## KIn6RhCl8 (C2)
ML-r2SCAN+rVV10 and r2SCAN results
polaron binding energy E_pol (electron): 65 meV

## Y3O3Se (R-3)
ML-DFT-r2SCAN results
polaron binding energy E_pol (electron): 67 meV

## Ag2CdGeTe2S2 (C2)
ML-r2SCAN+rVV10 and r2SCAN results
polaron binding energy E_pol (electron): 6 meV

## Sr3Se2O (P-3m1)
ML-r2SCAN+rVV10 and r2SCAN results
polaron binding energy E_pol (electron): 65 meV

## Ag4SiO4 (P42/n)
ML-DFT-r2SCAN results
polaron binding energy E_pol (electron): 52 meV

## RaLaAgTe3 (Cmcm)
ML-r2SCAN+rVV10 and r2SCAN results
polaron binding energy E_pol (electron): 26 meV

## Sr4O3S (R-3m)
ML-r2SCAN+rVV10 and r2SCAN results
polaron binding energy E_pol (electron): 125 meV

## Ca3SbLaO3 (P63/mmc)
ML-DFT-r2SCAN results
polaron binding energy E_pol (electron): 75 meV

## Ca8B2N5F7 (Immm)
ML-DFT-r2SCAN results
polaron binding energy E_pol (electron): 149 meV

## Ca5Ge4AsBr12F3 (Pm-3m)
ML-r2SCAN+rVV10 and r2SCAN results
polaron binding energy E_pol (electron): 63 meV

## Y2InO4Br (Cmcm)
ML-DFT-r2SCAN results
polaron binding energy E_pol (electron): 102 meV

## SnZr3O4F6 (P-1)
ML-DFT-r2SCAN results
polaron binding energy E_pol (electron): 292 meV

## Ca2LuAsO6 (P21/c)
ML-DFT-r2SCAN results
polaron binding energy E_pol (electron): 153 meV

## Ga2Cr3O12 (C2/c)
ML-DFT-r2SCAN results
polaron binding energy E_pol (electron): 287 meV

## Ca2GdNbO6 (P21/c)
ML-DFT-r2SCAN results
polaron binding energy E_pol (electron): 223 meV

## Sr2La2O5 (P-1)
ML-DFT-r2SCAN results
polaron binding energy E_pol (electron): 177 meV

## Dy2O2S (P-3m1)
ML-DFT-r2SCAN results
polaron binding energy E_pol (electron): 99 meV

## Cd7Cr22S40 (C2)
ML-r2SCAN+rVV10 and r2SCAN results
polaron binding energy E_pol (electron): 25 meV

## K3Sm3Sc4Te10S2 (Imm2)
ML-r2SCAN+rVV10 and r2SCAN results
polaron binding energy E_pol (electron): 37 meV

## C19H24N4O2 (P1)
ML-r2SCAN+rVV10 and r2SCAN results
polaron binding energy E_pol (electron): 157 meV

## SrYAgTe2O (Cmcm)
ML-r2SCAN+rVV10 and r2SCAN results
polaron binding energy E_pol (electron): 39 meV

## MnH5C2PO3 (Cc)
ML-r2SCAN+rVV10 and r2SCAN results
polaron binding energy E_pol (electron): 180 meV

## K24Ir8O33 (Cmm2)
ML-DFT-r2SCAN results
polaron binding energy E_pol (electron): 177 meV

## CsRbAlGaO4 (R-3)
ML-DFT-r2SCAN results
polaron binding energy E_pol (electron): 121 meV

## YAcV2O8 (I-4m2)
ML-DFT-r2SCAN results
polaron binding energy E_pol (electron): 187 meV

## Y4O4Se3 (I-4)
ML-DFT-r2SCAN results
polaron binding energy E_pol (electron): 54 meV

## Ga2CO (R-3m)
ML-DFT-r2SCAN results
polaron binding energy E_pol (electron): 42 meV

## double perovskite NaBa2IO6
ML-DFT-r2SCAN results
polaron binding energy E_pol (electron): 135 meV

## Li2BeF4 (Cmcm)
ML-DFT-r2SCAN results
polaron binding energy E_pol (electron): 300 meV

## Lu4N2S3 (C2/m)
ML-DFT-r2SCAN results
polaron binding energy E_pol (electron): 85 meV

## Sr3CdTiMoO9 (P63mc)
ML-DFT-r2SCAN results
polaron binding energy E_pol (electron): 310 meV

## SrPdTeO6 (P312)
ML-DFT-r2SCAN results
polaron binding energy E_pol (electron): 183 meV